Values estimated by a neural network for known or invented materials.

intermetallic Zn3Al2 (P4132) by ML-r2SCAN => ΘD 309 K
Sr17Zn2Cr3O28 (C2/m) by ML-r2SCAN => vibrational contribution to the free energy at 600 K -93 meV/atom
intermetallic Sr2Zn3Ga4La (P-4m2) by ML-r2SCAN => spectral width of the hyperbolic regime 0.00 eV
barium bismuth oxide (Ba4Bi3O10) (I4/mmm) by ML-r2SCAN => P-wave velocity VP 4.9 km s⁻¹
Ba2CuTeO6 (Fm-3m) by ML-r2SCAN+SOC => r2SCAN gap with SOC 0.7 eV
Y5Se5S2 (C2/m) by ML-r2SCAN => P-wave velocity VP 4.9 km s⁻¹
scandium ruthenium boride (Sc2RuB6) (Pbam) by ML-r2SCAN => optical reflectivity R at 633 nm 48 %
chromium tin sulfide (CrSnS3) (R-3) by ML-r2SCAN+rVV10 => volume per atom 21 Å3/atom
NH4As(NH3)O(PO4) (P21) by ML-r2SCAN+U+rVV10 => stiffness matrix element C12 26 GPa
La3Nb3Sn3WO21 (C2) by ML-r2SCAN => vibrational contribution to the free energy at 600 K -54 meV/atom
Sc4GeN2S (P-6m2) by ML-r2SCAN => spectral width of the hyperbolic regime 0.01 eV
intermetallic ZrPd2 (I4/mmm) by ML-r2SCAN => transverse contraction ratio 0.40
copper cobalt iridium telluride (CuCo2IrTe8) (Cmmm) by ML-r2SCAN => smallest intraband plasma frequency 2.1 eV
intermetallic LaSc6Hf2 (P-6m2) by ML-r2SCAN => E_coh per atom 4.5 eV atom⁻¹
intermetallic Al2InAg18Sn3 (P2/m) by ML-r2SCAN => transverse contraction ratio 0.38
strontium lanthanum manganese silicide (SrLa2Mn6Si6) (I4/mmm) by ML-r2SCAN => P-wave velocity VP 5.5 km s⁻¹